Rough figures, taken from calculations and perturbed at random

* wurtzite gallium nitride in No. 186, Ge–B defect pair (Ge(Ga)–B(Ga)): approximate HSE E_bind (energy cost of separating the pair) for B(Ga)× + Ge(Ga)• → (B(Ga)–Ge(Ga))• -0.07 eV
* baddeleyite-type hafnia, vacancy–Nb defect pair (V(O)–Nb(Hf)): approximate HSE E_bind (energy cost of separating the pair) for Fermi level at the host's own trapped hole's level -0.09 eV